# Predictions of a model fitted to DFT for known or invented materials (not first-principles results)

crystal & symmetry & case & method & energy to exchange two nearby atoms [eV] \\
\hline
La2CuO4 & I4/mmm & Cu and La on each other's sites, charge: 0 & ML-DFT (r2SCAN) & 3.31 \\
AgSnSe$_{2}$ & R$\bar{3}$m, no. 166 & paired Se-on-Ag and Ag-on-Se antisites, charge: 0 & ML-DFT (r2SCAN) & 1.34 \\
AuNb4Te8 & P6_3/mmc & one niobium and one gold atom with their lattice sites swapped, charge: 0 & ML-DFT (r2SCAN) & 1.97 \\
MoPd$_{4}$ & I4/m, no. 87 & paired Pd-on-Mo and Mo-on-Pd antisites, charge: 0 & ML-DFT (r2SCAN) & 0.56 \\
LaGaBi$_{2}$ & P6/mmm, no. 191 & paired Bi-on-Ga and Ga-on-Bi antisites, charge: 0 & ML-r²SCAN+rVV10 & 1.16 \\
YPtBa & P$\bar{6}$m2, no. 187 & paired Pt-on-Y and Y-on-Pt antisites, charge: 0 & ML-DFT (r2SCAN) & 3.05 \\
FeCo$_{2}$Be & Fm$\bar{3}$m, no. 225 & paired Co-on-Be and Be-on-Co antisites, charge: 0 & ML-DFT (r2SCAN) & 0.28 \\
Fe$_{7}$Pd$_{9}$ & I4/mmm, no. 139 & paired Fe-on-Pd and Pd-on-Fe antisites, charge: 0 & ML-DFT (r2SCAN) & 0.12 \\
Mg$_{6}$Sn$_{2}$Ge & P$\bar{3}$m1, no. 164 & paired Sn-on-Mg and Mg-on-Sn antisites, charge: 0 & ML-DFT (r2SCAN) & 2.35 \\
Cr2V2C3 & C2/m & Cr and V on each other's sites, charge: 0 & ML-DFT (r2SCAN) & 0.79 \\
ScSF & P4/nmm, no. 129 & paired F-on-S and S-on-F antisites, charge: 0 & ML-DFT (r2SCAN) & 1.93 \\
Al$_{7}$Si$_{4}$As$_{7}$ & P3m1, no. 156 & paired Al-on-Si and Si-on-Al antisites, charge: 0 & ML-DFT (r2SCAN) & 0.40 \\
Hf$_{9}$CoPt$_{2}$Se$_{6}$S$_{4}$ & I4mm, no. 107 & paired Co-on-Pt and Pt-on-Co antisites, charge: 0 & ML-DFT (r2SCAN) & 0.03 \\
Mo$_{3}$P & Pm$\bar{3}$n, no. 223 & paired P-on-Mo and Mo-on-P antisites, charge: 0 & ML-DFT (r2SCAN) & 2.87 \\
AgBe2InS4 & I-42m & Ag and Be on each other's sites, charge: 0 & ML-DFT (r2SCAN) & 0.31 \\
filled skutterudite YFe$_{4}$P$_{12}$ & - & paired Fe-on-Y and Y-on-Fe antisites, charge: 0 & ML-DFT (r2SCAN) & 6.74 \\